film of Fe₂As on In₂AsP(001) by ML-r2SCAN with HSE06 band edges (remark: this method failed a lab check) -> Schottky barrier Φ_n -0.03 eV
film of Ni₃B on Ge(110) by ML-r2SCAN with HSE06 band edges (remark: this method failed a lab check) -> Schottky barrier Φ_n 0.54 eV
film of Sc₅Sn₃ on c-BN(001) by ML-r2SCAN with HSE06 band edges (remark: this method failed a lab check) -> Schottky barrier Φ_n 3.10 eV
film of PdSb₂ on β-Ga₂O₃(001) by ML-r2SCAN with HSE06 band edges (remark: this method failed a lab check) -> Schottky barrier Φ_n 1.08 eV
film of ScRh on CdZnTe₂(001) by ML-r2SCAN with HSE06 band edges (remark: this method failed a lab check) -> Schottky barrier Φ_n 0.58 eV
film of YAu on AlN(0001̄) by ML-r2SCAN with HSE06 band edges (remark: this method failed a lab check) -> Schottky barrier Φ_n 2.08 eV
film of YAs on 4H-SiC(0001̄) by ML-r2SCAN with HSE06 band edges (remark: this method failed a lab check) -> Schottky barrier Φ_n 2.73 eV
film of Ca₅Ge₃ on Ge(110) by ML-r2SCAN with HSE06 band edges (remark: this method failed a lab check) -> Schottky barrier Φ_n 0.65 eV
film of Ta₃Sn on CdTe(001) by ML-r2SCAN with HSE06 band edges (remark: this method failed a lab check) -> Schottky barrier Φ_n 0.55 eV
Pt3Zn on diamond(111) by ML-r2SCAN with HSE06 band edges (remark: this method failed a lab check) -> Schottky barrier Φ_n 4.36 eV
film of CaAl₂ on 6H-SiC(0001) by ML-r2SCAN with HSE06 band edges (remark: this method failed a lab check) -> Schottky barrier Φ_n 0.94 eV
film of HfNi₂Ga on AlGaN₂(101̄0) by ML-r2SCAN with HSE06 band edges (remark: this method failed a lab check) -> Schottky barrier Φ_n 1.66 eV
film of Ta₅As₄ on Ge(110) by ML-r2SCAN with HSE06 band edges (remark: this method failed a lab check) -> Schottky barrier Φ_n 0.61 eV
film of ZrH on CdSe(0001) by ML-r2SCAN with HSE06 band edges (remark: this method failed a lab check) -> Schottky barrier Φ_n -0.39 eV
YGa6 on β-Ga2O3(-201) by ML-r2SCAN with HSE06 band edges (remark: this method failed a lab check) -> Schottky barrier Φ_n -0.05 eV
film of Ni₄B₃ on AlN(0001) by ML-r2SCAN with HSE06 band edges (remark: this method failed a lab check) -> Schottky barrier Φ_n 3.02 eV